All values below are estimates from a machine-learned model of what the named method would give, not calculations or measurements. Some random noise has been added.

Evaluating the relaxed work of separation for Cu(001) on baddeleyite-type HfO2(-111) with 6.9e14 Zr atoms per square centimetre between them (remark: not checked against measurements) with ML-r2SCAN gives about 2.0 J/m^2.
The entry for Na on Ga's site next to Se on N's site in wurtzite GaN (P63mc) records the ML-HSE06 binding energy Eb for neutral defects (energy released on pairing) as 3.3 eV.
When the Pb(111)/B-ended ZrB2(0001) interface with 6.4 atoms of B per square nanometre (remark: not checked against measurements) is treated with ML-r2SCAN, the relaxed interfacial work of separation is about 0.6 J/m^2.
For the pairing energy for neutral pair from neutral constituents (energy cost of separating the pair) for P on Cd's site next to W on Cd's site in zinc-blende CdTe (F-43m), the ML-HSE06 value is 0.48 eV.
The total association energy (energy released when the vacancy and all dopants come together, all species neutral) for the AsSbV complex in diamond-cubic Ge (Fd-3m), according to ML-HSE06, is about 2.9 eV.
If you need the E_bind for neutral pair from neutral constituents (positive if bound) for the complex formed by a vanadium interstitial and a vanadium interstitial in silicon, ML-HSE06 gives about 1.3 eV.
Within ML-r2SCAN+rVV10, the relaxed film-substrate work of separation for Sn(100) on Mo2N(101) with 7.9 atoms/nm² of P between them (remark: this method has passed no lab check, and failed one on pairs that react) comes to about 0.7 J/m^2.
Using ML-HSE06, we find that the association energy (neutral defects, energy released on pairing) for In on Mo's site next to interstitial Al in 2H-MoS2 (P63/mmc) is 1.85 eV.
We consider diamond-cubic germanium containing an extra Na atom between lattice sites attached to a cluster of four C substituted next to a vacancy, for which the ML-HSE06 interstitial binding energy (relative to the existing neutral cluster and a distant neutral interstitial, positive if bound) is 4.06 eV.
The value we adopt for the ML-HSE06 pair binding energy for neutral defects (positive means attraction) of a vanadium interstitial defect adjacent to a P atom occupying an Al lattice site in θ-aluminum oxide (C2/m) is about 3.5 eV.
Entry for an interface holding H at 1/4 monolayer coverage between In(101) and N-ended Ta2N(-12-11) (remark: this method has passed no lab check, and failed one on pairs that react): ML-r2SCAN+rVV10 work of separation (relaxed separated slabs minus the joined interface, per unit area, with the impurity on its preferred side) = about 1.4 J/m^2.
